Machine-learning estimates (not simulated directly):

compound  symmetry  case  method  formation enthalpy [eV]
cubic antiperovskite Ba3BiN  -  neutral v_{N}, in the nitrogen-rich limit  ML-r2SCAN  1.80
CsMoSbO6  Ima2, no. 46  neutral v_{O}, in the oxygen-rich limit  ML-r2SCAN  2.89
Mg16Hf7TaO32  C2/m, no. 12  neutral v_{O}, in the oxygen-rich limit  ML-r2SCAN  6.27
SrRuAgP  P4/nmm, no. 129  neutral v_{Ru}, in the ruthenium-rich limit  ML-r2SCAN  1.70
nickelous sulfate (NiSO4)  P2/c, no. 13  neutral v_{O}, in the oxygen-rich limit  ML-r2SCAN+U  2.76
V4Ir3Ge  P-6m2, no. 187  neutral Va_{Ge}, in the germanium-rich limit  ML-r2SCAN  2.29
TaSnFe2  I4/mmm, no. 139  neutral v_{Sn}, in the tin-rich limit  ML-r2SCAN  1.65
AlZr2O6  P42/mnm, no. 136  neutral v_{O}, in the oxygen-rich limit  ML-r2SCAN  -0.19